Output of a DFT surrogate (not first-principles results):

When amorphous Ti41W31In28 oxide is calculated with ML-r2SCAN+rVV10 (remark: a learned potential made the glass), the average nearest-neighbor bond length is 1.980 Å. We ran ML-DFT (r2SCAN) on Ti₄₈Pd₄₂Ca₁₀ glass (remark: a learned potential made the glass) and found that its average nearest-neighbor bond length is 2.914 Å. We ran ML-r2SCAN+rVV10 on amorphous Ge30Si16Se54 (remark: a learned potential made the glass) and found that its average nearest-neighbor bond length is 2.415 Å. We ran ML-r2SCAN+rVV10 on amorphous Ta54P35Si11 oxide (remark: a learned potential made the glass) and found that its average nearest-neighbor bond length is 1.806 Å. When amorphous S₆₀Sb₁₇Ge₁₃Te₁₀ is calculated with ML-r2SCAN+rVV10 (remark: a learned potential made the glass), the average nearest-neighbor bond length is 2.385 Å. When Co₄₉In₃₄Pb₁₀Fe₇ glass is calculated with ML-DFT (r2SCAN) (remark: a learned potential made the glass), the average nearest-neighbor bond length is 2.740 Å. When amorphous Ba63Ni37 at 2.523 g/cm³ is calculated with ML-r2SCAN+rVV10 (remark: a learned potential made the glass), the average nearest-neighbor bond length is 3.035 Å. When amorphous B₂O₃–La₂O₃–TiO₂–Al₂O₃ (29.9 mol% B₂O₃, 29.1 mol% La₂O₃, 29.1 mol% TiO₂, 12 mol% Al₂O₃) is calculated with ML-r2SCAN+rVV10 (remark: a learned potential made the glass), the average nearest-neighbor bond length is 2.100 Å. We ran ML-r2SCAN+rVV10 on amorphous ZrO₂–La₂O₃–SiO₂–Al₂O₃ (61.4 mol% ZrO₂, 16.3 mol% La₂O₃, 18.1 mol% SiO₂, 4.2 mol% Al₂O₃) (remark: a learned potential made the glass) and found that its average nearest-neighbor bond length is 2.186 Å. When amorphous Si₀.₄₃B₀.₂₉Zr₀.₂₈O₀.₉₅N₀.₆₁ is calculated with ML-r2SCAN+rVV10 (remark: a learned potential made the glass), the average nearest-neighbor bond length is 1.810 Å. We ran ML-r2SCAN+rVV10 on amorphous TiO₂-ZrO₂-HfO₂ (molar ratio 35:33:32) (remark: a learned potential made the glass) and found that its average nearest-neighbor bond length is 2.064 Å. We ran ML-r2SCAN+rVV10 on amorphous Si64Ti36 oxide (remark: a learned potential made the glass) and found that its average nearest-neighbor bond length is 1.710 Å.